Values estimated by a neural network for known or invented materials (not simulated directly).

ML-r2SCAN gives LaAuZn2Ge (I4mm) a shear modulus G of 43.5 GPa.

ML-HSE06+SOC predicts that GaAs0.375Sb0.625/InAs0.125P0.875 on In0.625Al0.375As(001) (remark: this method failed a lab check) has a VBO (GaAs₀.₃₇₅Sb₀.₆₂₅ relative to InAs₀.₁₂₅P₀.₈₇₅) of 0.81 eV.

ML-r2SCAN gives amorphous La65Zr18Si9Al8 oxynitride with 45% N (remark: a learned potential made the glass) a DC dielectric constant of 26.0.

ML-r2SCAN+rVV10 with HSE06 band edges gives the Sn(100)–ML BiOI interface (remark: this method failed a lab check) a barrier height ΦBn of -0.34 eV.

ML-r2SCAN gives FeAlSr₁₂Ge₃ (P3̄m1, No. 164) a heat of formation of -0.24 eV atom⁻¹.

ML-r2SCAN predicts that AlPtTi₂ (P4/n, No. 85) has a bulk modulus K of 154 GPa.

ML-r2SCAN+rVV10 with HSE06 band edges predicts that BaSO₄(001) covered by CuAu(101) has a barrier height ΦBn of 4.48 eV.

ML-r2SCAN, quasi-harmonic to first order gives Mg2HfFe9 (R-3m) a r²SCAN orientation-averaged coefficient of linear thermal expansion at room temperature of 11.4 ppm/°C.

ML-HSE06 predicts that BeSrS₂ (I4̄2d, No. 122) has an optical dielectric constant of 4.68.

ML-HSE06+SOC predicts that Al0.75Ga0.25P/GaP0.5625Sb0.4375 on GaAs(001) (remark: this method failed a lab check) has a VBO (Al₀.₇₅Ga₀.₂₅P relative to GaP₀.₅₆₂₅Sb₀.₄₃₇₅) of -1.10 eV.

ML-r2SCAN+rVV10 predicts that In₂BeTe₄ (I4̄2m, No. 121) has a CBM effective mass of 0.233 m_e.

ML-r2SCAN gives PuSc8In2Bi17O44 (C2) a shear modulus G of 47.1 GPa.